Neural-network predictions for known or invented materials (not simulated directly):

According to ML-r²SCAN+rVV10 with HSE06 band edges, monolayer h-BN on Nb2CS2 (remark: this method failed a lab check) has an n-type barrier height of 4.0 eV.

At the ML-r²SCAN+rVV10 with HSE06 band edges level, single-layer bismuth telluride contacted by rhenium(10-10) (remark: this method failed a lab check) shows an n-type barrier height of -0.5 eV.

At the ML-r²SCAN+rVV10 with HSE06 band edges level, monolayer MoSe2 on Tl(0001) (remark: this method failed a lab check) shows an n-type barrier height of 0.4 eV.

According to ML-r²SCAN+rVV10 with HSE06 band edges, single-layer tungsten diselenide contacted by hafnium nitride (100) (remark: this method failed a lab check) has an n-type barrier height of 0.4 eV.